Machine-learning estimates, not calculations

Formula  Space group  System  Method  Remark  Result
m-hafnium oxide  -  yttrium-on-hafnium substitution next to a hafnium monovacancy  ML-HSE06  -  E$_{bind}$ (Fermi level at the host's own trapped hole's level, positive if bound) 0.16 eV
monoclinic HZO  Pc  iron-on-zirconium substitution next to a tantalum-on-hafnium substitution, an ordered alloy  ML-estimated HSE06  shallow levels aren't counted  ε(-3/-2) − E$_{v}$ 5.21 eV